Rough figures, taken from calculations and perturbed at random.

Evaluating the binding energy of the complex (In_Si^{×} + Ni_i^{×} → (In_Si-Ni_i)^{×}, positive = bound) for Ni_i-In_Si in Si with approximate HSE06 gives about 0.45 eV.
Density functional theory with approximate HSE06 puts the binding energy of the complex (EF = Ev + Eg/2, positive = bound) for H_i-Mo_In in c-In2O3 at -0.96 eV.
Approximate PBE0 puts the binding energy of the complex (Sc_Mg^{•} + V_O^{×} → (Sc_Mg-V_O)^{•}, positive = bound) for V_O-Sc_Mg in MgO at about 0.3 eV.
In this work, the binding energy of the complex (La_Zr′ + N_O^{••••} → (La_Zr-N_O)^{•••}, positive = bound) for N_O-La_Zr in zircon (ZrSiO4) (remark: La_Zr–N_O(+3) may not be converged; the host may rearrange around La_Zr–N_O(+3); the host may rearrange around N_O(+4)) at the approximate PBE0 level is about 0.63 eV.
[approximate HSE06] The binding energy of the complex (p-type limit, EF = Ev, positive = bound) for Si_Hf-Si_Hf in hafnon (HfSiO4) (remark: Si_Hf–Si_Hf(+4) may not be converged; the host may rearrange around Si_Hf(+2)) is 1.3 eV.
